Surrogate-model predictions

ML-predicted r²SCAN+rVV10 gives LaCu2(10-10) covered by ErAs(100) a work of separation (WoS) of 1.8 J/m^2. ML-predicted r²SCAN+rVV10 predicts that Fm-3m Cu(111) on P63/mmc Be(10-10) has a work of separation (WoS) of 3.51 J/m^2. ML-predicted r²SCAN+rVV10 gives Pnma Pt3Ge2(101) on Cmcm La3TaO7(110) (remark: this method failed a lab check: work of separation) a work of separation (WoS) of 1.25 J/m^2. ML-predicted r²SCAN+rVV10 predicts that the Cu(111)/rock salt-structured NbN(110) interface (remark: this method has passed no lab check, and failed one on pairs that react) has an interfacial cleavage energy of 2.95 J/m^2. ML-predicted r²SCAN+rVV10 gives Sr2Sn(100) covered by LaMg3(100) (remark: this method failed a lab check: work of separation) a work of separation (WoS) of 1.09 J/m^2. ML-predicted r²SCAN+rVV10 gives InGaO3(11-20) covered by cubic SrZrO3(100) a work of separation (WoS) of 2.25 J/m^2. ML-predicted r²SCAN+rVV10 predicts that the Sr(001)/Al2O3(11−20) (corundum type) interface (remark: this method failed a lab check: a work of adhesion's change between two substrates) has an interfacial cleavage energy of 1.32 J/m^2. ML-predicted r²SCAN+rVV10 gives Ac2O3(01-11) covered by Zr2Se(100) (remark: this method failed a lab check: work of separation) a work of separation (WoS) of 0.99 J/m^2. ML-predicted r²SCAN+rVV10 gives Bi2GeTe4(0001) covered by Ti(10-10) (remark: this method failed a lab check: work of separation) a work of separation (WoS) of 2.35 J/m^2. ML-predicted r²SCAN+rVV10 predicts that GaGeTe(0001) covered by Ti(10-10) (remark: this method failed a lab check: work of separation) has a work of separation (WoS) of 1.82 J/m^2. ML-predicted r²SCAN+rVV10 gives Pm-3m SrTiO3(100) on Pca21 CoAsS(010) a work of separation (WoS) of 0.8 J/m^2. ML-predicted r²SCAN+rVV10 gives CaWO4(001) covered by NbRh3(100) (remark: this method failed a lab check: work of separation) a work of separation (WoS) of 1.97 J/m^2. ML-predicted r²SCAN+rVV10 predicts that Im-3m Na(110) on I4/mmm Pr2O2Te(101) (remark: this method failed a lab check: work of separation) has a work of separation (WoS) of 0.57 J/m^2. ML-predicted r²SCAN+rVV10 predicts that P6/mmm TaB2(10-11) on Pnma SrCaSi(100) (remark: this method failed a lab check: work of separation) has a work of separation (WoS) of 1.29 J/m^2. ML-predicted r²SCAN+rVV10 gives Fd-3m HfW2(100) on P63/mmc Ti2InN(0001) a work of separation (WoS) of 4.61 J/m^2. ML-predicted r²SCAN+rVV10 predicts that CaGa2As2(10-14) covered by Ru5Si3(100) (remark: this method failed a lab check: work of separation) has a work of separation (WoS) of 2.52 J/m^2. ML-predicted r²SCAN+rVV10 gives Ta2C(10-10) covered by Mo5Si3(100) a work of separation (WoS) of 5.57 J/m^2. ML-predicted r²SCAN+rVV10 gives Ti8C5(01-12) covered by YNi2(111) a work of separation (WoS) of 2.71 J/m^2. ML-predicted r²SCAN+rVV10 predicts that Ag2ZnSnS4(103) covered by Ti2InN(0001) (remark: this method failed a lab check: work of separation) has a work of separation (WoS) of 3.89 J/m^2. ML-predicted r²SCAN+rVV10 gives KNbO3(010) covered by cubic PbTiO3(110) a work of separation (WoS) of 2.46 J/m^2. ML-predicted r²SCAN+rVV10 gives TlAgTe(001) covered by LiGa(111) (remark: this method failed a lab check: work of separation) a work of separation (WoS) of 0.89 J/m^2. ML-predicted r²SCAN+rVV10 gives Ca(111) on Sr-ended SrVO3(001) (cubic perovskite structure) (remark: this method has passed no lab check, and failed one on pairs that react) an interfacial cleavage energy of 0.77 J/m^2. ML-predicted r²SCAN+rVV10 gives Ge(110) covered by Ti(0001) (remark: this method failed a lab check: work of separation) a work of separation (WoS) of 3.3 J/m^2. ML-predicted r²SCAN+rVV10 predicts that Pnnm CuSe2(010) on I4/mcm Ir3Si(001) has a work of separation (WoS) of 2.43 J/m^2. ML-predicted r²SCAN+rVV10 gives AuBr(001) covered by BaS3(100) a work of separation (WoS) of 0.25 J/m^2. ML-predicted r²SCAN+rVV10 predicts that ScAl3(100) covered by Mo2B(211) has a work of separation (WoS) of 3.94 J/m^2. ML-predicted r²SCAN+rVV10 gives Fm-3m YH2(111) on Pm-3n Nb3Te(111) a work of separation (WoS) of 2.1 J/m^2. ML-predicted r²SCAN+rVV10 gives the Ni(111)/fluorite-structured SrF2(111) interface (remark: this method failed a lab check: a work of adhesion's change between two substrates) an interfacial cleavage energy of 0.55 J/m^2. ML-predicted r²SCAN+rVV10 gives SiO2(100) (P4_12_12) covered by tetragonal BaTiO3(100) a work of separation (WoS) of 2.79 J/m^2. ML-predicted r²SCAN+rVV10 predicts that P2/c Lu2WO6(101) on Pnma BaCeO3(001) has a work of separation (WoS) of 2.12 J/m^2. ML-predicted r²SCAN+rVV10 gives P4/mmm TiAl(110) on P21/c MoO2(010) a work of separation (WoS) of 2.91 J/m^2. ML-predicted r²SCAN+rVV10 predicts that TiW(100) [bcc (100)] covered by Bi4Se3(0001) has a work of separation (WoS) of 3.04 J/m^2.